Estimated by a model fitted to DFT

With ML-predicted r2SCAN+rVV10, we obtain for P6/mmm LaCu2(10-10) on I4/mmm Bi2O2Te(103) (remark: this method failed a lab check: work of separation) an interfacial work of separation of 1.91 J/m^2.